These calculated values have been blurred a little, so none is exact

Task: estimate the approximate HSE06 result for a C antisite on the Si site paired with a N atom occupying a C lattice site in 4H-SiC (space group P63mc).
Answer: charge-state transition level (0/1−) under the CBM 0.53 eV

Task: estimate the approximate HSE06 result for Mg on Hf's site next to Sc on Hf's site in HfO2 (space group Pca21).
Answer: acceptor ionization energy (0/1−) 0.68 eV

Q: What does approximate HSE06 give for an Al atom occupying a Ga lattice site paired with a Sn atom occupying a Ga lattice site in ZnGaInO4 (space group P2/m) (an ordered alloy)?
A: The binding energy (energy cost of separating the pair) for neutral defects is -0.86 eV.

Q: What does approximate HSE06 give for B on Si's site next to B on Si's site in α-quartz SiO2 (space group P3221)?
A: The binding energy (energy cost of separating the pair) for B_{Si}^1- + B_{Si}^0 -> (B_{Si}-B_{Si})^1- is 0.61 eV.

Q: What does approximate HSE06 give for F on O's site next to a vacancy of O in α-Al2O3 (space group R-3c)?
A: The charge-state transition level (1+/0) referenced to the VBM is 6.6 eV.

Q: What does approximate r²SCAN give for interstitial Ni diffusion in orthorhombic YF3 (charge state +2, unpaired electrons: 2)?
A: The migration barrier along [0 1 0] is 1.71 eV.

Q: What does approximate r²SCAN give for V_{O}-mediated N_{O} diffusion in α-quartz GeO2 (charge state -1) (remark: At the highest saddle the closed shell isn't the lowest electronic state)?
A: The 3D migration energy barrier Em is 2.94 eV.

Task: estimate the approximate HSE06 result for a Si atom occupying a Sc lattice site paired with H in an interstitial position in cubic Sc2O3.
Answer: charge-state transition level (0/2−) referenced to the VBM 5.5 eV

Task: estimate the approximate HSE06 result for a Ge atom occupying a La lattice site paired with a Zr atom occupying a La lattice site in A-La2O3.
Answer: binding energy (energy cost of separating the pair) for Ge_{La}^3- + Zr_{La}^1+ -> (Ge_{La}-Zr_{La})^2- 0.4 eV

Q: What does approximate HSE06 give for a Ti atom occupying a Hf lattice site paired with an O vacancy in HfSiO4 (space group I41/amd)?
A: The binding energy (energy cost of separating the pair) for p-type limit, EF = Ev is 0.28 eV.

Q: What does approximate HSE06 give for a C atom occupying a N lattice site paired with a Zn atom occupying a Ga lattice site in GaN?
A: The binding energy (energy cost of separating the pair) for C_{N}^1- + Zn_{Ga}^1- -> (C_{N}-Zn_{Ga})^2- is -0.85 eV.

Q: What does approximate HSE06 give for N on O's site next to Sn on In's site in bixbyite In2O3 (space group Ia-3)?
A: The binding energy (energy cost of separating the pair) for n-type limit, EF = Ec is 0.43 eV.

Q: What does approximate HSE06 give for a N atom occupying an O lattice site paired with an O vacancy in ZrHfO4 (space group Pc) (an ordered alloy) (remark: a level of N_O–v_O may be missing)?
A: The binding energy (energy cost of separating the pair) for n-type limit, EF = Ec is -0.05 eV.

Q: What does approximate HSE06 give for a substitutional Pt atom paired with C in an interstitial position in Si (remark: Pt_Si–C_i(0) can rearrange into a lower defect; the host may rearrange around Pt_Si–C_i(0); Pt_Si–C_i can rearrange into a lower defect)?
A: The acceptor ionization energy (0/1−) is 0.38 eV.

Task: estimate the approximate HSE06 result for interstitial Pd diffusion in bulk 2H-WSe2 (charge state 0).
Answer: migration barrier in the (0 0 1) plane 0.11 eV

Task: estimate the approximate HSE06 result for a substitutional Ge atom paired with a substitutional P atom in cubic diamond (C).
Answer: binding energy (energy cost of separating the pair) for EF = Ev + Eg/2 -1.56 eV